Surrogate-model predictions for materials that may not exist (not first-principles results):

Compound  Symmetry  System  Functional  Remark  Result
ZnSrAsF  R-3m  -  ML-r2SCAN+rVV10  -  formation energy per atom -2.11 eV atom⁻¹
In2PbO4  Pnma  (001) facet  ML-PBEsol  -  E_vac − E_VBM 5.38 eV
amorphous Se oxynitride with 37% N  -  -  ML-r2SCAN  a learned potential made the glass  estimated E_g including tail states 2.19 eV
PtSn on AlGaAs2(110)  -  -  ML-r2SCAN  -  specific interfacial energy 0.76 J/m2